Estimated by a model fitted to DFT

tetragonal BaNb4O6(001)/hexagonal YGa2(10-11) interface by surrogate r²SCAN+rVV10 => work of separation W_sep 1.5 J m⁻²
cubic Ge(100)/cubic SiGe(110) interface by surrogate r²SCAN+rVV10 => work of separation W_sep 2 J m⁻²
Fm-3m Ag(100) on Fm-3m LaTe(100) by surrogate r²SCAN+rVV10 => work of separation W_sep 1.2 J m⁻²
P63/mmc ScAl3C3(0001) on P42/mnm TiO2(110) by surrogate r²SCAN+rVV10 => work of separation W_sep 2.1 J m⁻²
body-centered cubic W(110)/monoclinic La2Si2O7(001) interface by surrogate r²SCAN+rVV10 (remark: this method failed a lab check: work of separation) => work of separation W_sep 1.4 J m⁻²
A15 Nb3Au(100)/cubic ScAs(100) interface by surrogate r²SCAN+rVV10 => work of separation W_sep 2.2 J m⁻²
hexagonal LiPd(0001)/rhombohedral Y2C(10-14) interface by surrogate r²SCAN+rVV10 => work of separation W_sep 2.8 J m⁻²
cubic FeS2(100)/orthorhombic Sb2S3(100) interface by surrogate r²SCAN+rVV10 => work of separation W_sep 0.5 J m⁻²